Formula  Symmetry  Theory  Hyperbolic bandwidth [eV]
Sr₂Ni₄SbGe₃  P4̄m2  ML-r2SCAN  0.000